- Sr$_{4}$N$_{2}$HCl in R$\bar{3}$m, no. 166: ML-r2SCAN formation energy -1.22 eV/atom
- Zr$_{3}$Tm$_{4}$O$_{12}$ in P$\bar{1}$, no. 2: ML-GW (G0W0@HSE06) (remark: 4f levels left out) predicted band gap 6.95 eV
- 87TiO$_{2}$–13B$_{2}$O$_{3}$ glass (mol%): ML-r2SCAN+rVV10 (remark: a learned potential made the glass) density 3.52 g/cm³
- GaPd$_{3}$O$_{6}$ in Cmmm, no. 65: ML-r2SCAN (remark: without LO-TO splitting) highest zone-center phonon frequency 697 cm-1
- RhCu$_{2}$Ga$_{2}$Ti$_{2}$Cl$_{5}$ in R$\bar{3}$m, no. 166: ML-r2SCAN plasma frequency 1.37 eV
- YGe$_{5}$P$_{2}$ in Immm, no. 71: ML-r2SCAN plasma frequency 4.47 eV
- SrHf0.5Ti0.5O3/SrTiO3 on BaSn0.25Ti0.75O3(001): an ML model of a dielectric-dependent hybrid+SOC (remark: this method failed a lab check) electron barrier from the first layer into the second -0.81 eV
- Y<sub>3</sub>MnSi<sub>5</sub> in No. 189, one yttrium and one silicon atom with their lattice sites swapped, charge: 0: ML-r2SCAN energy to exchange two nearby atoms 3.58 eV
- CoLa$_{2}$O$_{5}$(010) surface in P2$_{1}$/c, no. 14: ML-r2SCAN ionization energy 5.24 eV
- C2H7NO2S in P21/c: ML-r2SCAN+rVV10 mean electron effective mass 1.23 m_e
- Ti3SiC2 on AlGaN2(000-1): ML-r2SCAN interface energy -1.84 J/m²
- Mn2Cu6Bi3SbS12 in Pmc21: ML-r2SCAN+rVV10 shear modulus 24.9 GPa